Estimates for ideal, clean interfaces

formula & theory & work of separation W$_{sep}$ [J m-2] \\
\hline
trigonal Ni$_{2}$In$_{3}$(01$\bar{1}$1) covered by cubic LaZn(110) & ML-predicted r2SCAN+rVV10 & 2.13 \\